Estimates from a network trained on simulations for known or invented materials (not calculations)

When a-Mg31.8Zr9.6Ta2.2O56.4 is calculated with ML-r2SCAN+rVV10 (remark: a learned potential made the glass), the gravimetric density is 4.15 g/cc.
We ran ML-r²SCAN on tetragonal magnesium scandium manganese sulfide Mg15Sc2MnS19 (I4/mmm) and found that its electron effective mass m* is 1.98 m₀.
When Rb4LiErSe4 (P21/c) is calculated with ML-HSE (remark: 4f levels left out), the predicted band-gap energy is 3.28 eV.
When a Cd2GeAs4(100)/WSe2(0001) heterostructure is calculated with ML-r2SCAN+rVV10 with HSE06 band edges, the barrier height for holes going from Cd2GeAs4 to WSe2 is 0.27 eV.
When As-doped Ru at 750 K is calculated with ML-r²SCAN, the GB segregation free energy is -0.94 eV.
We ran ML-HSE on triclinic Mn4Ca3NaHSi8O23 (P1) and found that its optical dielectric constant is 2.80.
We ran ML-r²SCAN on HfMo2 on SiGe(110) and found that its specific interfacial energy is 0.30 J m-2.
We ran ML-r2SCAN+rVV10 with HSE06 band edges on SnO2(101) covered by Cu(001) and found that its E_c − E_F at the interface is -0.05 eV.
We ran ML-RPBE on the (100) cubic V-Os-Be compound VOsBe4 surface (F-43m) and found that its DFT (RPBE) adsorption energy for H* is -0.82 eV.
We ran ML-HSE on amorphous Sr/Y-doped SiO2 (13 cation % Sr and 4 cation % Y) (remark: a learned potential made the glass) and found that its predicted bandgap energy with band tails included is 5.61 eV.
When tetragonal potassium zinc selenide K2Zn3Se4 (P-4m2) is calculated with ML-r²SCAN (remark: without LO-TO splitting), the highest Γ-point phonon frequency is 242 cm^-1.
When an interstitial hydrogen atom (H_i) in monoclinic NbTeSeI2 (C2/m) is calculated with an ML model of the study of a defect (r2SCAN+rVV10, against HSE06's band edges) (remark: further charges may be stable), the ΔH_f of the defect at E_F = E_VBM + E_g/2 in its most favorable growth limit is 1.61 eV.
When monoclinic strontium scandium silver sulfide SrScAgS3 (P2_1/m) is calculated with ML-r²SCAN, the modulus of rigidity (G) is 28.2 GPa.
When tetragonal Ca-Ir-Pd compound CaIr2Pd4 (I4/mmm) is calculated with ML-r²SCAN, the ħω_p is 4.40 eV.
When the (001) tetragonal ZnCd7Hg16Mg8S32 surface (I-42m) is calculated with ML-r²SCAN, the surface energy γ is 0.37 J m-2.
We ran ML-r²SCAN on tetragonal Zr-Au-In compound Zr4AuIn3 (P4/mmm) and found that its ΔE_f is -0.46 eV atom⁻¹.